Surrogate-model predictions

Calculations on Pnma YScO3(001) on Pnma NdGaO3(001) with ML-estimated r2SCAN+rVV10 yield a work of separation per unit area of 3.22 J m-2.
Calculations on ZrSi2(021) [Cmcm] covered by LaZn(100) [Pm-3m] with ML-estimated r2SCAN+rVV10 yield a work of separation per unit area of 2.59 J m-2.
With ML-estimated r2SCAN+rVV10, we obtain for Li3P(0001) [P63/mmc] covered by LaCd(111) [Pm-3m] (remark: this method failed a lab check: work of separation) a work of separation per unit area of 1.13 J m-2.
With ML-estimated r2SCAN+rVV10, we obtain for AlN(11−20) covered by Al(001) (remark: this method failed its lab check) an interface separation energy of 1.98 J m-2.